Note: every value here is a machine-learned estimate of the named method's result; none was calculated or measured. Some random noise has been added.

In the surrogate r2SCAN description of the YZn3 (relaxed from COD 2106397)/Si(110) interface with a single Cr interstitial (remark: an idealized interface), the interfacial segregation energy (energy at the preferred interface site, taking the semiconductor interior as zero) is -1.4 eV.
What does surrogate r2SCAN give for the interface segregation energy (referenced to the dopant inside the semiconductor, negative if the best interface site attracts it) of Sb occupying one Si site at the interface that Si(110) forms with CaGe (remark: an idealized interface)? about -1.6 eV.
Estimated interface segregation energy (referenced to the dopant inside the semiconductor, negative if the best interface site attracts it) for the B interstitial at the plane of contact between LaGa2 and Si(110) (remark: an idealized interface) (surrogate r2SCAN): about -3.15 eV.
At the surrogate r2SCAN level, the segregation energy (negative when the best interface site is more stable than a site inside the semiconductor) for a single Sc interstitial at the buried interface of amorphous HfO2-covered Si(001) (remark: an idealized interface; a learned potential made the glass) is -4.2 eV.
For one Mn atom in an interstitial position at the Y (hcp)/Si(111) interface (remark: an idealized interface), the bulk-to-interface segregation energy expected from surrogate r2SCAN is -1.3 eV.
The surrogate r2SCAN functional places the segregation energy (energy change on moving the dopant from inside the semiconductor to its most stable interface site) for a single Cu interstitial at the junction of ZrGe and SiGe(110) (remark: an idealized interface) at -1.9 eV.
For P on a host lattice site at the interface that Si(111) forms with Sb (arsenic type) (remark: an idealized interface), we find the surrogate r2SCAN segregation energy (minimum dopant energy over interface sites minus its energy within the semiconductor) to be -0.78 eV.
For Sb substituting for Si at the SiGe(001) face beneath a layer of Ag (remark: an idealized interface), the surrogate r2SCAN interface segregation energy (referenced to the dopant inside the semiconductor, negative if the best interface site attracts it) is about -1.0 eV.
Note that the surrogate r2SCAN best-site segregation energy (interface minus semiconductor interior) for an interface between Mg2La and Si(111) containing the Co_i defect (remark: an idealized interface) is about -2.1 eV.
For the segregation energy per atom (most stable interface position minus a position inside the semiconductor) of NbSi2 (CrSi2 type) on SiGe(001) with Ti at an interstitial site at the interface (remark: an idealized interface), surrogate r2SCAN yields -2.20 eV.
We report the surrogate r2SCAN segregation energy per dopant atom for an interstitial B atom at the interface between ScNi2Ga and Ge(001) (remark: an idealized interface) as -2.8 eV.
Turning to TiPdGe on SiGe(001) with a single O interstitial at the interface (remark: an idealized interface), the surrogate r2SCAN interfacial dopant segregation energy amounts to about -1.0 eV.
Method: surrogate r2SCAN; property: segregation energy (negative when the best interface site is more stable than a site inside the semiconductor); structure: an extra S atom between lattice sites at the interface of NiSi2 on Ge(111) (remark: an idealized interface); value: -1.0 eV.
Checked the surrogate r2SCAN dopant segregation energy (positive if the dopant prefers the semiconductor interior to every interface site) for the C-on-Si substitution at the junction of amorphous Ga2O3 and Si(001) (remark: an idealized interface; a learned potential made the glass) and got -1.50 eV.
